Task: estimate the ML-r2SCAN result for Si0.43Ta0.35La0.22O1.032N0.688 glass (remark: a learned potential made the glass).
Answer: predicted gap with tail states 2.70 eV

Task: estimate the ML-HSE06+SOC result for the InAlP (50% In)/Al0.0625Ga0.9375As0.75P0.25 interface, coherently strained to (110)-oriented InP (remark: this method failed a lab check).
Answer: electron barrier from the first layer into the second -0.45 eV

Q: What does ML-r2SCAN give for an AgSi electrode on a-HfO2 (remark: a learned potential made the glass; this method failed a lab check)?
A: The effective work function is 3.90 eV.

Q: What does ML-r2SCAN give for TiW2Mn4B4 [I4/mmm]?
A: The plasma frequency is 2.52 eV.